| Formula | Space group | Functional | ΔH$_{f}$ [eV per atom] |
|---|---|---|---|
| SrYPd2Ga2 | P-3m1 | ML-r²SCAN | -0.81 |
| Bi$_{2}$Sb$_{2}$Te$_{3}$O$_{3}$ | R3m, rhombohedral | ML-HSE06+D3 | -0.62 |
| SrEuCl$_{2}$F$_{2}$ | P4mm, tetragonal | ML-r2SCAN+U | -3.54 |
| CrTiSi | I4/mmm, tetragonal | ML-PBEsol | -0.49 |
| LaScIrO$_{6}$ | P$\bar{3}$1c, trigonal | ML-r²SCAN | -2.45 |
| La$_{10}$MnSb$_{2}$Rh$_{3}$ | R3m, rhombohedral | ML-r²SCAN | -0.69 |
| CoSiGe$_{4}$Ir$_{2}$Pd$_{2}$ | P$\bar{6}$m2, hexagonal | ML-r²SCAN | -0.34 |
| NaSrNbSiO$_{6}$ | F$\bar{4}$3m, cubic | ML-r²SCAN | -2.93 |
| GaNbF$_{6}$ | P312, trigonal | ML-r²SCAN | -2.98 |
| K$_{2}$SnH$_{6}$ | Fm$\bar{3}$m, cubic | ML-r2SCAN+rVV10 | -0.15 |
| Au$_{2}$InAl$_{2}$ | P6$_{3}$/mmc, hexagonal | ML-r²SCAN | -0.38 |
| GaSi$_{2}$Sb | P6$_{3}$mc, hexagonal | ML-r2SCAN+rVV10 | 0.00 |
| Li$_{6}$Ti$_{3}$Cd$_{2}$HgTe$_{12}$ | P$\bar{1}$, triclinic | ML-r²SCAN | -0.81 |
| FeRh$_{2}$O$_{4}$ | P4$_{2}$/mbc, tetragonal | ML-r2SCAN+U+rVV10 | -1.12 |
| Sr2PtSb2 | Cmc21 | ML-r²SCAN | -1.06 |
| Ca$_{2}$NiScGeO$_{3}$ | P4/nmm, tetragonal | ML-r2SCAN+rVV10 | -2.56 |